Wherever a method is named below, the value is a machine-learned estimate of what it would give, not a calculation or measurement. Some random noise has been added.

Q: What is the ML-r2SCAN meta-GGA work of separation (relaxed separated slabs minus the joined interface, per unit area, with the impurity on its preferred side) for an overlayer of AgMg(110) on MoB(112) with 3.2 N atoms per square nanometre at the buried interface (remark: not checked against measurements)? A: 1.87 J m⁻².
This section concerns Ti(0001) on ZnF2(100) with 0.80 ML of C trapped beneath the film (remark: not checked against measurements), whose relaxed work of separation (cost per unit area of detaching the film, with the impurity on the more favourable face) in ML-r2SCAN meta-GGA is 1.84 J m⁻².
When C on the As site complexed with an interstitial vanadium atom in cubic BAs is treated with ML-HSE06 hybrid DFT, the complex binding energy (neutral defects, energy released on pairing) is 2.0 eV.
ML-r2SCAN meta-GGA predicts the separation energy per unit area (after relaxation, impurity kept on the side that minimizes the energy) for the Mo(110)/KCl(001) boundary decorated with 4.6e14 atoms/cm² of P (remark: not checked against measurements) to be about 0.2 J m⁻².
The ML-HSE06 hybrid DFT functional places the defect-pair binding energy (all species neutral, positive for attraction) for Bi substituting for S immediately neighbouring a single Cl adatom in MoS2 monolayer at 1.2 eV.
Within ML-HSE06 hybrid DFT, the pairing energy for neutral defects (energy cost of separating the pair) for a pair made of substitutional arsenic on the molybdenum site and a sulfur monovacancy in 2H-MoS2 (#194) comes to 2.1 eV.
If ML-r2SCAN meta-GGA is used for a single Al interstitial at the junction of ZrVSi and Ge(110) (remark: an idealized interface), the resulting segregation energy per atom (most stable interface position minus a position inside the semiconductor) is -3.2 eV.
The segregation energy (dopant energy at the best interface site minus that inside the semiconductor) for an interstitial Al atom located at the Si(110)/Sr (fcc) boundary (remark: an idealized interface), according to ML-r2SCAN meta-GGA, is about -2.6 eV.
We consider substitutional As next to Li at an interstitial site in Si-I, for which the ML-HSE06 hybrid DFT pair binding energy (neutral defects, positive if bound) is 0.42 eV.
Density functional theory with ML-r2SCAN meta-GGA puts the dopant segregation energy (best interface site relative to the semiconductor interior, negative if the interface is preferred) for the Li_i defect at the junction of Hf3Ge2 (U3Si2 type) and Si(100) (remark: an idealized interface) at about -0.38 eV.
Going by ML-r2SCAN meta-GGA, the work of separation after relaxation for an interface holding 13.0 atoms/nm² of Mg between RuAl(110) and VC(001) (remark: not checked against measurements) should be 2.18 J m⁻².
Turning to a single C atom replacing Si at an interface site in the Zr5Ge3/Si(111) stack (remark: an idealized interface), the ML-r2SCAN meta-GGA segregation energy amounts to -1.4 eV.
For Al_Ga-N_As in CuAu-type InGaAs2 (an ordered alloy), we find the ML-HSE06 hybrid DFT pair binding energy (neutral pair from neutral constituents, positive if bound) to be about 0.9 eV.
The entry for one Ag atom in an interstitial position at the interface that Si(111) forms with Zr5Ge3 (remark: an idealized interface) records the ML-r2SCAN meta-GGA segregation energy (energy change on moving the dopant from inside the semiconductor to its most stable interface site) as -2.3 eV.
According to ML-HSE06 hybrid DFT, the binding energy (positive if they attract) (between neutral defects) for a pair made of Na at an interstitial site and Cl at an interstitial site in alpha-GaN equals 2.8 eV.
The complex binding energy (energy cost of separating the pair) for neutral defects that ML-HSE06 hybrid DFT assigns to a defect pair of manganese on a lattice site and ruthenium on a lattice site in diamond-cubic germanium (Fd-3m) is 1.25 eV.
In the case of Ta2Si on SiGe(100) with an interstitial Al atom at the interface (remark: an idealized interface), the segregation energy per dopant atom from ML-r2SCAN meta-GGA is -2.79 eV.
Next is a nearest-neighbor Ba_Si–Zr_Si pair in silicon-I, where ML-HSE06 hybrid DFT puts the binding energy of the complex (> 0 is attractive) for neutral defects at 2.6 eV.
